- MnFeGaSi (space group F-43m): ML-r2SCAN meta-GGA formation energy per atom -0.1 eV/atom
- Hf2ZrO6 (space group Cm): ML-r2SCAN meta-GGA formation energy per atom -3.7 eV/atom